Machine-learning estimates, not calculations

Formula & System & Functional & Result \\
\hline
4H-silicon carbide & As_C–Ti_C center & ML-estimated HSE & binding energy (As_C• + Ti_C• → (As_C–Ti_C)••, isolated defects minus complex) -0.15 eV \\
beta-gallium(III) oxide & Ca_Ga–Cu_Ga center & ML-HSE & binding energy (Fermi level at the host's own trapped hole's level, isolated defects minus complex) 0.45 eV \\
ZB gallium arsenide & Niᵢ–Niᵢ center & surrogate HSE & binding energy (neutral pair from neutral constituents, isolated defects minus complex) 0.26 eV \\
CuAu-I ordered In₀.₅Ga₀.₅As & Sc_In–Cᵢ center, ordered alloy phase & surrogate HSE & binding energy (Sc_In× + Cᵢ•• → (Sc_In–Cᵢ)••, isolated defects minus complex) 0.28 eV \\